# Approximate values from a learned model for real and hypothetical materials (not first-principles results)

Calculations on a Mo3S4 contact to ZnTe(001) with ML-DFT-r2SCAN yield an interface energy of 0.6 J/m².
With ML-DFT-r2SCAN, we obtain for TiGa3 on Si(110), with segregated H an interface energy of 1.0 J/m².
Calculations on Ag3Sb on GaP(001) with ML-DFT-r2SCAN yield an interface energy of 0.8 J/m².
Calculations on a Pd2B contact to Ge(110) with ML-DFT-r2SCAN yield an interface energy of 0.3 J/m².